Machine-learning estimates, not calculations

orthorhombic Mo<sub>2</sub>C (010) on a monoclinic ZrS<sub>3</sub> (001) substrate / ML-estimated r²SCAN+rVV10 (remark: this method failed a lab check: work of separation) / work of separation W<sub>sep</sub>: 2.01 J m⁻²
cubic CoSi (111) on a rhombohedral Ti<sub>5</sub>Al<sub>2</sub>C<sub>3</sub> (0001) substrate / ML-estimated r²SCAN+rVV10 / work of separation W<sub>sep</sub>: 4.99 J m⁻²
tetragonal Nb<sub>5</sub>Te<sub>4</sub> (110) on a cubic ScS (100) substrate / ML-estimated r²SCAN+rVV10 / work of separation W<sub>sep</sub>: 0.67 J m⁻²
MAX-phase V<sub>2</sub>GaC (0001) on a SiO<sub>2</sub> (100) [I-42d] substrate / ML-estimated r²SCAN+rVV10 (remark: this method failed a lab check: work of separation) / work of separation W<sub>sep</sub>: 3.02 J m⁻²
Hf (0001) bonded to Ga<sub>2</sub>O<sub>3</sub> (010) (β-gallia structure) / ML-estimated r²SCAN+rVV10 (remark: this method failed a lab check: a work of adhesion's change between two substrates) / work of separation W<sub>sep</sub>: 4.26 J m⁻²
I41/amd YSi2(103) on Fm-3m BaO(100) / ML-estimated r²SCAN+rVV10 (remark: this method failed a lab check: work of separation) / work of separation W<sub>sep</sub>: 0.87 J m⁻²
C2/c CaAl4O7(110) on I41/amd LuVO4(110) / ML-estimated r²SCAN+rVV10 / work of separation W<sub>sep</sub>: 2.02 J m⁻²
cubic Laves phase YNi<sub>2</sub> (111) on a monoclinic BiSe<sub>2</sub> (100) substrate / ML-estimated r²SCAN+rVV10 (remark: this method failed a lab check: work of separation) / work of separation W<sub>sep</sub>: 2.85 J m⁻²
trigonal CaMg<sub>2</sub>N<sub>2</sub> (0001) on a trigonal Hf<sub>2</sub>N<sub>2</sub>S (0001) substrate / ML-estimated r²SCAN+rVV10 / work of separation W<sub>sep</sub>: 2.02 J m⁻²
ε-Cu<sub>15</sub>Si<sub>4</sub> (110) on a B2 NdHg (110) substrate / ML-estimated r²SCAN+rVV10 / work of separation W<sub>sep</sub>: 2.41 J m⁻²
cubic La (111) on a tetragonal LaCuOSe (100) substrate / ML-estimated r²SCAN+rVV10 (remark: this method failed a lab check: work of separation) / work of separation W<sub>sep</sub>: 1.85 J m⁻²
I4/mmm TiH2(101) on I41/amd Mo2N(100) / ML-estimated r²SCAN+rVV10 / work of separation W<sub>sep</sub>: 2.77 J m⁻²
tetragonal AgGaSe<sub>2</sub> (110) on a monoclinic MgMoO<sub>4</sub> (110) substrate / ML-estimated r²SCAN+rVV10 / work of separation W<sub>sep</sub>: 0.43 J m⁻²
hexagonal TiB<sub>2</sub> (0001) on a cubic CdTe (111)B substrate / ML-estimated r²SCAN+rVV10 (remark: this method failed a lab check: work of separation) / work of separation W<sub>sep</sub>: 2.85 J m⁻²
tetragonal CuGaS<sub>2</sub> (101) on a cubic LiCl (100) substrate / ML-estimated r²SCAN+rVV10 / work of separation W<sub>sep</sub>: 0.24 J m⁻²
P6222 TaGe2(10-10) on P63/mmc Ru(0001) / ML-estimated r²SCAN+rVV10 / work of separation W<sub>sep</sub>: 3.71 J m⁻²
Fd-3m CoAl2O4(111) on R-3 CaSnO3(0001) / ML-estimated r²SCAN+rVV10 / work of separation W<sub>sep</sub>: 1.16 J m⁻²
hexagonal Zr<sub>5</sub>Al<sub>3</sub>C (10-10) on a cubic CsF (100) substrate / ML-estimated r²SCAN+rVV10 (remark: this method failed a lab check: work of separation) / work of separation W<sub>sep</sub>: 0.66 J m⁻²
rhombohedral LaSb<sub>5</sub>O<sub>12</sub> (10-14) on a rosiaite-type PbSb<sub>2</sub>O<sub>6</sub> (10-11) substrate / ML-estimated r²SCAN+rVV10 / work of separation W<sub>sep</sub>: 0.85 J m⁻²
rhombohedral Ba<sub>2</sub>NF (10-14) on a tetragonal SrHCl (001) substrate / ML-estimated r²SCAN+rVV10 / work of separation W<sub>sep</sub>: 0.39 J m⁻²
I4/m Ta4N5(100) on Pm-3m BaSnO3(100) / ML-estimated r²SCAN+rVV10 (remark: this method failed a lab check: work of separation) / work of separation W<sub>sep</sub>: 2.81 J m⁻²
tetragonal CoPt (001) on a WC-type ZrTe (11-20) substrate / ML-estimated r²SCAN+rVV10 / work of separation W<sub>sep</sub>: 2.91 J m⁻²
monoclinic Ag<sub>2</sub>SiS<sub>3</sub> (001) on a chalcopyrite MgGeP<sub>2</sub> (110) substrate / ML-estimated r²SCAN+rVV10 / work of separation W<sub>sep</sub>: 0.55 J m⁻²
CsCl-type TiRe (100) on an orthorhombic Nb<sub>2</sub>C (201) substrate / ML-estimated r²SCAN+rVV10 / work of separation W<sub>sep</sub>: 6.56 J m⁻²
cubic V<sub>3</sub>Si (110) on a cubic Laves phase ZrW<sub>2</sub> (110) substrate / ML-estimated r²SCAN+rVV10 / work of separation W<sub>sep</sub>: 5.77 J m⁻²
Fm-3m ThSe(100) on I-42m Ag2BaGeS4(110) / ML-estimated r²SCAN+rVV10 (remark: this method failed a lab check: work of separation) / work of separation W<sub>sep</sub>: 0.86 J m⁻²
cubic YMg (111) on a tetragonal YSi<sub>2</sub> (103) substrate / ML-estimated r²SCAN+rVV10 / work of separation W<sub>sep</sub>: 2.46 J m⁻²
tetragonal MoO<sub>2</sub> (001) on a rock-salt ThGe (100) substrate / ML-estimated r²SCAN+rVV10 / work of separation W<sub>sep</sub>: 1.82 J m⁻²
cubic TiRu (100) on a cubic Nb<sub>3</sub>Al<sub>2</sub>C (100) substrate / ML-estimated r²SCAN+rVV10 / work of separation W<sub>sep</sub>: 4.99 J m⁻²
cubic V<sub>3</sub>Sb (111) on a trigonal NiTe<sub>2</sub> (0001) substrate / ML-estimated r²SCAN+rVV10 / work of separation W<sub>sep</sub>: 2.72 J m⁻²
cubic FeRh (100) on a tetragonal CuAu (101) substrate / ML-estimated r²SCAN+rVV10 / work of separation W<sub>sep</sub>: 3.41 J m⁻²
P6/mmm YCu5(10-10) on Fm-3m Cu(111) / ML-estimated r²SCAN+rVV10 / work of separation W<sub>sep</sub>: 2.82 J m⁻²